Values estimated by a neural network for materials that may not exist (not first-principles results).

| compound | symmetry | case | theory | remark | result |
|---|---|---|---|---|---|
| ZrSc2P | Cmcm | - | ML-r2SCAN | - | compression modulus 98 GPa |
| film of Cu(001) on Bi2O3(−101) | - | - | ML-r2SCAN+rVV10 with HSE06 band edges | - | n-type SBH 1.4 eV |
| amorphous ZrAlTiOxNy (Zr:Al:Ti = 43:39:18, O:N = 50:50) | - | - | ML-r2SCAN+rVV10 | a learned potential made the glass | gravimetric density 4.5 g/cm³ |
| Ca7Tl3Si3Ni | I4/mcm | - | ML-PBEsol | - | formation energy from the elements -0.5 eV per atom |
| CsSb4F13 | P-1 | - | ML-r2SCAN+rVV10 | - | electron band mass 2.0 mₑ |
| Zr3Ni3F | Fd-3m | - | ML-r2SCAN | without LO-TO splitting | top zone-centre optical mode 353 cm⁻¹ |
| ScMgInGa | Pmmm | (110) surface | ML-r2SCAN+rVV10 | - | electron work function 3.9 eV |
| HfW2O8 | P213 | V on Hf's site | ML-r2SCAN with HSE06 band edges | further charges may be stable | E(0/+) - E_VBM 2.3 eV |
| Pd(001) on TaN(10−10) (tungsten carbide structure) | - | - | ML-r2SCAN+rVV10 | this method failed a lab check | ideal work of separation 2.7 J m⁻² |
| C17H15CdNO6 | C2/c | - | ML-r2SCAN+rVV10 | - | effective mass (holes) 9 mₑ |
| ZnS0.0625Te0.9375/In0.9375Al0.0625As0.8125Sb0.1875 heterostructure on a (110) GaSb substrate | - | - | ML-HSE06 + SOC | this method failed a lab check | valence-band edge of the first layer above that of the second layer -0.3 eV |
| fcc Pb(100)/perovskite KMgH3(110) | - | - | ML-r2SCAN+rVV10 | this method failed a lab check | ideal work of separation 0.4 J m⁻² |
| C2H5LiO2 | Pbca | temperature: 300 | ML-r2SCAN | - | Tr(κL)/3 of the isotopically pure material at 300 K (BTE, r2SCAN functional) 1.8 W/m-K |
| CaFe3Sb3 | Cccm | - | ML-PBEsol + SOC | - | intrinsic resistivity at 300 K 105 μΩ cm |
| amorphous Zr0.27As0.2Se0.26S0.27 | - | - | ML-r2SCAN+rVV10 | a learned potential made the glass | gravimetric density 4.6 g/cm³ |
| amorphous Zr0.23Te0.62S0.15 | - | - | ML-r2SCAN | a learned potential made the glass | zero-frequency dielectric constant 25 |
| amorphous As0.13Te0.82Se0.05 | - | - | an ML model of a learned potential | - | specific mass 5.7 g/cm³ |
| CuCoGeS4 | Imma | - | ML-r2SCAN | - | effective mass (holes) 1.1 mₑ |
| K2CuAs | Cmcm | (100) surface, from the bulk band edges | ML-HSE06 | - | IP 1.9 eV |
| Y2Li2Te3Se | Cm | - | ML-r2SCAN and r2SCAN+rVV10 | - | total (electronic + ionic) dielectric constant 15 |
| Hf12V4W3C18 | C2/m | - | ML-r2SCAN | - | compression modulus 261 GPa |
| MgCd3S4 | P-43m | Y on Cd's site | ML-HSE06 | further charges may be stable | E(0/+) - E_VBM 2.7 eV |
| UCo2Zn20 | Fd-3m | (100) surface | ML-r2SCAN | - | E_surf 1.4 J m⁻² |
| Zn20In5Ga6B9P10 | P-4m2 | - | ML-r2SCAN | - | plasma energy ħω_p 2.7 eV |
| single-layer GeS/ZrSiSe interface | - | - | ML-r2SCAN+rVV10 | - | unrelaxed work of separation W_sep 0.3 J m⁻² |
| film of Cu(001) on LiCl(001) | - | - | ML-r2SCAN+rVV10 with HSE06 band edges | - | n-type SBH 3.7 eV |
| Tm2CrTe2RhO12 | Pmm2 | - | ML-r2SCAN+U | 4f levels left out | estimated bandgap energy 1.2 eV |
| rhombohedral Ge4As2Te7(0001)/trigonal BaMg2As2(10-11) | - | - | ML-r2SCAN+rVV10 | this method failed a lab check | ideal work of separation 0.4 J m⁻² |
| Zr4Sn2O | Fd-3m | - | ML-r2SCAN | - | compression modulus 127 GPa |
| Rb4Np4SnO15 | P1 | - | ML-HSE06 | - | estimated bandgap energy 2.7 eV |
| Y2FeC4 | Ibam | - | ML-r2SCAN | - | orientation-averaged linear expansion coefficient α(300 K) 7 ×10⁻⁶ K⁻¹ |
| VAlB | Cmcm | (131) face | ML-r2SCAN | - | electron work function 4.1 eV |